Machine-learning estimates

When O22 Re2 W5 (Cmc21, No. 36) is calculated with ML-r2SCAN+U, the ρ is 6.5 g cm⁻³.
We ran ML-r2SCAN+rVV10 on a film of Cu (001) on Pt2Si (112) (remark: this method failed a lab check) and found that its Wad (capped at 2γ_metal) is 3.2 J/m².
We ran ML-DFT-r2SCAN on C3 Ca4 Co2 Ni3 (C2/m, No. 12) and found that its Poisson's coefficient ν is 0.31.
We ran ML-r2SCAN+rVV10 on the (20-1) surface plane of O3 Zr1 (P21/m, No. 11) and found that its predicted Eg(surface) is 3.0 eV.